Neural-network predictions for possibly hypothetical materials (not first-principles results)

With ML-HSE06, we obtain for Ba2Sr(BO3)2 [C2/m, monoclinic] an electronic permittivity of 2.99.
With ML-r²SCAN+U, we obtain for NaTlCo2F7 [P212121, orthorhombic] a mean electron effective mass of 10.0 electron masses.
With ML-r²SCAN+rVV10, we obtain for a-Ta2O5-La2O3-SiO2 (molar ratio 79:11.4:9.5) (remark: a learned potential made the glass) a Young's modulus of 86 GPa.
Calculations on the (1 1 1) surface of CaIr3 [Pm-3m, cubic] with an ML model of the study of adsorption in HSE06+D4 (starting from r²SCAN's structures) yield an adsorption energy of CO by HSE06+D4 of -2.92 eV.